A fitted model's guesses.

| Formula | Method | Remark | Electron barrier [eV] |
|---|---|---|---|
| tetragonal Ca4As2O(001) contacted by CrB-type NiB(010) | ML-r2SCAN+rVV10 with HSE06 band edges | this method failed a lab check | 0.98 |
| triclinic HfZrO4(101) [baddeleyite (-101)] contacted by hexagonal NbB2(11-20) | ML-r2SCAN+rVV10 with HSE06 band edges | this method failed a lab check | 1.67 |
| Pa-3 PdSb2(100) on Fm-3m SrS(100) | ML-r2SCAN+rVV10 with HSE06 band edges | this method failed a lab check | 1.95 |
| P63/m Nb3Te4(10-10) on F-43m AlSb(111)A, fit 2 | ML-r2SCAN+rVV10 with HSE06 band edges | this method failed a lab check | 0.86 |
| cubic CdTe(100) contacted by hexagonal Cr2AlC(0001) | ML-r2SCAN+rVV10 with HSE06 band edges | this method failed a lab check | 0.45 |
| skutterudite IrAs3(100) contacted by cubic Nb3Pt(100) | ML-r2SCAN+rVV10 with HSE06 band edges | this method failed a lab check | 0.96 |
| monoclinic SrBiO3(010) contacted by hexagonal AuSn(10-11) | ML-r2SCAN+rVV10 with HSE06 band edges | this method failed a lab check | 0.11 |
| P63/mmc Nb2AlC(0001) on Aea2 Si2CN4(100) | ML-r2SCAN+rVV10 with HSE06 band edges | this method failed a lab check | 2.77 |